Surrogate-model predictions

{"compound": "monoclinic ZrO2", "system": "Se on O's site next to interstitial C", "method": "ML-HSE06", "remark": "shallow levels aren't counted", "transition level above valence band (+1/0) [eV]": 3.03}
{"compound": "monoclinic HfO2", "system": "Co at an interstitial site and N substituting for O on neighbouring sites", "method": "ML-predicted HSE06", "remark": "shallow levels aren't counted", "ε(+2/+1) above the valence band maximum [eV]": 1.96}
{"compound": "silicon", "system": "Na_i-Ni_i complex", "method": "estimated HSE06", "binding energy (Fermi level at the valence band's top) [eV]": 0.06}
{"compound": "α-Al2O3", "system": "Sn on the Al sublattice and one H atom in an interstitial position on neighbouring sites", "method": "estimated HSE06", "binding energy (positive if they attract) (between neutral defects) [eV]": 2.77}
{"compound": "β-Ga2O3", "system": "interstitial O beside an extra, interstitial Ga atom", "method": "surrogate HSE06", "binding energy of the +3 complex [eV]": 0.46}
{"compound": "diamond-cubic Ge", "space_group": "Fd-3m", "system": "nitrogen replacing a germanium atom next to a fluorine interstitial", "method": "ML-estimated HSE06", "binding energy, neutral complex from neutral partners [eV]": 1.43}
{"compound": "α-quartz GeO2", "system": "Si on the O sublattice as a nearest neighbour of Al on the Ge sublattice", "method": "ML-HSE06", "binding energy (positive if they attract) (Al_Ge(-1) + Si_O(+4) → Al_Ge–Si_O(+3)) [eV]": 4.19}
{"compound": "hexagonal GaN", "system": "1NN complex of interstitial Li with substitutional Ni on the Ga site", "method": "ML-HSE06", "stabilization energy of the pair in Ni_Ga(-1) + Li_i(+1) → Ni_Ga–Li_i(0) [eV]": 0.69}
{"compound": "4H-SiC", "system": "+1 state of diffusing Zr interstitials", "method": "estimated r2SCAN", "migration barrier [eV]": 2.35}
{"compound": "β-Si3N4", "system": "C atom occupying a Si site next to Na at a Si site", "method": "ML-HSE06", "remark": "shallow levels aren't counted", "(-3/-5) level measured from the valence band maximum [eV]": 5.35}
{"compound": "bixbyite In2O3", "system": "Sr_In-Cr_i complex", "method": "ML-estimated HSE06", "remark": "shallow levels aren't counted", "+2/+1 ionization level above the VBM [eV]": 1.79}
{"compound": "rhombohedral LaAlO3", "space_group": "R-3c", "system": "Ca_La-Ga_Al pair", "method": "estimated HSE06", "remark": "shallow levels aren't counted", "transition level for +1/-1 relative to the VBM [eV]": 0.32}
{"compound": "bulk 2H-WS2", "system": "single Ba atom replacing W next to the Ti_W substitutional defect", "method": "ML-HSE06", "remark": "shallow levels aren't counted", "ε(-1/-2) above the valence band maximum [eV]": 0.85}